Estimates, from a fitted model

Each compound, then its ML-estimated formation enthalpy [eV/atom]
TlH₃: 0.32
CeO6Sn2: -2.5
SbGa₃: -0.07
NaCaN: -0.53
In₂SiO₅: -2.4
Mn2.96Cd0.04N1.95: -0.40
Ga6Sb4Te9Se6: -0.38
Ru₂₃Tm₆: -0.13